formula, symmetry, theory, result
YPtZn, P63/mmc, ML-r2SCAN, absorption of a small sphere in water (700 to 1350 nm) 4.97 μm²/μm³
NaTe3, P4/nmm, ML-r2SCAN+rVV10, interband ε2 (3 eV) 1.80
LaMg2, Imma, ML-r2SCAN, interband ε2 (1 eV) 41.0
SrPt4Ga6, P-6m2, ML-r2SCAN, reflectance (dip in reflectance) 45.9 %